Learned estimates of DFT results for real and hypothetical materials

C2/m Y2Si2O7(110) on P-421m BaS3(001) by ML-r2SCAN+rVV10 → interface dipole -0.4 eV
cubic InP(100)/spinel MgIn₂S₄(100) interface by ML-r2SCAN+rVV10 → interface dipole -0.2 eV
cubic YPt₃(110)/tetragonal SnO₂(100) interface by ML-r2SCAN+rVV10 → interface dipole -2.1 eV
rhombohedral Sb₂Te₃(0001)/cubic Si(110) interface by ML-r2SCAN+rVV10 → interface dipole -0.3 eV
chalcopyrite AgGaTe₂(110)/X₁-La₂SiO₅(100) interface by ML-r2SCAN+rVV10 → interface dipole 1.8 eV
mullite-type Bi₂Al₄O₉(010)/orthorhombic CuSbS₂(001) interface by ML-r2SCAN+rVV10 → interface dipole -0.9 eV
orthorhombic ScAlO₃(100)/X₁-La₂SiO₅(100) interface, lattice match 2 by ML-r2SCAN+rVV10 → interface dipole 1.5 eV
orthorhombic NiSi(001)/tetragonal Ba₃SiO₅(001) interface by ML-r2SCAN+rVV10 → interface dipole 3.7 eV